# Predictions of a model fitted to DFT for possibly hypothetical materials

When Sr3HfO5 (No. 140) is calculated with ML-r²SCAN, the phonon free energy at 50 K is 49.5 meV/atom.

When Cu2Au5Si (Cmcm) is calculated with ML-r²SCAN, the theoretical density is 14.7 g cm⁻³.

When YF3 (No. 62) is calculated with ML-r²SCAN, the electron DOS mass mde is 5.1 m0.

When Ba2Si (No. 62) is calculated with ML-r²SCAN, the width of the widest forbidden frequency range between phonon bands is 29 1/cm.

We ran ML-r2SCAN+rVV10 on Sc5CuTe4Se4 (Pmma) and found that its d(log moment)/d(log volume) is 0.71.

When TbRh5Sn4 (P4/mmm) is calculated with ML-r²SCAN, the reflectivity at 550 nm is 47.6 %.

We ran ML-r²SCAN on Ba3Ca2Sc2Zn23Sn3Ir3 (I4mm) and found that its volume-specific absorption cross-section σ_abs/V of a small sphere in H₂O (700–1350 nm) is 4.57 μm²/μm³.

We ran ML-r2SCAN+rVV10 on MnHg2Se4 (No. 166) and found that its electronic density of states at the Fermi level N(EF) is 0.311 per eV per atom.

When Ba2Ga3Ge2 (No. 82) is calculated with ML-r²SCAN, the ρλ along the worst axis is 58 ×10⁻¹⁶ Ω m².

We ran ML-r²SCAN on NaAl3As2Se2 (No. 115) and found that its magnitude of the hydrostatic piezoelectric strain constant is 0.18 pC/N.

We ran ML-r2SCAN shifted to the HSE06 gap on Na2CuBiAsO7 (No. 2) and found that its photovoltaic efficiency limit of a 0.5 μm film from direct optical transitions is 3.8 %.

When MgTaAu2 (No. 123) is calculated with ML-r²SCAN, the C12 is 103 GPa.

When In4AsSe3 (Amm2) is calculated with ML-r2SCAN+rVV10, the reflectivity at 650 nm is 20.5 %.

We ran ML-r²SCAN on Hf2Au3 (No. 63) and found that its first (lowest) plasmon energy is 12.6 eV.

When Rb4BaMgZr2O8 (No. 82) is calculated with ML-r²SCAN, the cohesive energy Ec including the spin-orbit interaction is 5.21 eV/atom.

We ran ML-r²SCAN on CaFeCuGe2 (No. 119) and found that its T_Debye is 365 K.